Cu2Ge [No. 189], Cu_Ge + Ge_Cu antisite pair, charge: 0 by ML-r2SCAN => swap energy ΔE_swap for two nearby atoms 0.52 eV
Ir3Ge [No. 221], Ge_Ir + Ir_Ge antisite pair, charge: 0 by ML-r2SCAN => swap energy ΔE_swap for two nearby atoms 1.79 eV
ScV4Pt5 [No. 83], V/Sc site exchange, charge: 0 by ML-r2SCAN => swap energy ΔE_swap for two nearby atoms 0.66 eV
Li9Mg6ScAl4As6P8 [No. 19], Mg_Al + Al_Mg antisite pair, charge: 0 by ML-r2SCAN => swap energy ΔE_swap for two nearby atoms 0.50 eV
GaCu [No. 123], Cu_Ga + Ga_Cu antisite pair, charge: 0 by ML-r2SCAN => swap energy ΔE_swap for two nearby atoms 0.46 eV
TiZn3 [No. 221], Zn_Ti + Ti_Zn antisite pair, charge: 0 by ML-r2SCAN => swap energy ΔE_swap for two nearby atoms 1.41 eV
InAl2N3 [No. 36], Al_In + In_Al antisite pair, charge: 0 by ML-r2SCAN => swap energy ΔE_swap for two nearby atoms 1.02 eV
Ta6Ti4Fe5Si4Rh [P2/m], Fe and Ta on each other's sites, charge: 0 by ML-r2SCAN => swap energy ΔE_swap for two nearby atoms 0.71 eV